Machine-learning estimates, not calculations

1. bixbyite In2O3 [Ia-3], nearest-neighbor pair of Sn at an In site and a Br atom occupying an O site: ML-estimated HSE06 equilibrium binding energy at the host's own trapped hole's level -1.07 eV
2. BN [F-43m], C on B's site next to Zr on B's site: surrogate HSE06 binding energy for C_B(+1) + Zr_B(+1) → C_B–Zr_B(+2) -0.38 eV
3. HfZrO4 [Pc], Be on Hf's site next to Ge on Hf's site, an ordered alloy: ML-HSE06 complex binding energy for total charge -4 0.01 eV
4. α-quartz SiO2, P at a site normally held by Si immediately neighbouring the Si interstitial: ML-HSE06 defect-pair binding energy for P_Si(-1) + Si_i(0) → P_Si–Si_i(-1) 2.58 eV
5. monoclinic ZrO2 [P21/c], one Ca atom in place of a host Zr atom with the Cl_i defect as its nearest neighbour: estimated HSE06 equilibrium binding energy at mid-gap 0.83 eV
6. InGaZnO4 [P2/m], complex of Ba at an In site and a Sr atom occupying an In site, an ordered alloy: estimated HSE06 binding energy of the neutral pair 0.62 eV
7. B1 MgO, single O interstitial immediately neighbouring Mn at a site normally held by Mg: ML-estimated HSE06 energy gain upon Mn_Mg(-1) + O_i(-2) → Mn_Mg–O_i(-3) -0.05 eV
8. orthorhombic Si2N2O, N-on-O substitution in the first coordination shell of the Fe_i defect: surrogate HSE06 binding energy (positive if they attract) (Fermi level at the conduction band's bottom) -0.3 eV
9. monoclinic HfO2 [P21/c], nearest-neighbour configuration of an extra Mn atom between lattice sites and substitutional C on the Hf site: surrogate HSE06 binding energy (attraction positive) for C_Hf(-2) + Mn_i(-1) → C_Hf–Mn_i(-3) 2.55 eV
10. wurtzite GaN, interstitial Ga and the Na interstitial side by side: surrogate HSE06 binding energy when E_F lies at the conduction band's bottom 0.32 eV
11. bulk 2H-WS2, Cu at a W site next to Nb at a W site: ML-predicted HSE06 energy gain upon Cu_W(0) + Nb_W(-1) → Cu_W–Nb_W(-1) 0.11 eV
12. β-Ga2O3, Li on Ga's site next to Nb on Ga's site: estimated HSE06 binding energy associated with Li_Ga(0) + Nb_Ga(+2) → Li_Ga–Nb_Ga(+2) 0.64 eV
13. hafnon, HfSiO4, single Sn atom replacing Si as a nearest neighbour of one Ga atom in place of a host Hf atom: ML-estimated HSE06 neutral-state association energy 0.5 eV
14. diamond-cubic Ge [Fd-3m], Li at an interstitial site with Zn substituting for Ge as its nearest neighbour: ML-HSE06 binding energy, neutral complex from neutral partners 1.46 eV
15. wurtzite AlN [P63mc], Sn at an Al site beside C replacing a N atom: surrogate HSE06 binding energy for all-neutral constituents 4.42 eV
16. zinc-blende GaAs, I at an As site paired with a Si atom occupying an As site: ML-estimated HSE06 binding energy (positive if they attract) (I_As(+2) + Si_As(-1) → I_As–Si_As(+1)) 0.53 eV